Surrogate-model predictions

zinc-blende ZnSe (F-43m), Sc in place of one Zn atom beside Mg on the Zn site / estimated HSE06 / binding energy (positive if they attract) (Mg_Zn(0) + Sc_Zn(+1) → Mg_Zn–Sc_Zn(+1)): 0.06 eV
monoclinic HfO2 (P21/c), nearest-neighbour pair of one O atom in an interstitial position and the Si_O substitutional defect / ML-HSE06 / neutral binding energy: 4.32 eV
wurtzite BeO, extra, interstitial Ni atom beside a Hf atom occupying a Be site / ML-HSE06 / binding energy (positive if they attract) (Hf_Be(0) + Ni_i(-2) → Hf_Be–Ni_i(-2)): 2.4 eV
rutile GeO2, V_O-C_i complex / ML-predicted HSE06 (remark: shallow levels aren't counted) / transition level above valence band (+2/+1): 2.29 eV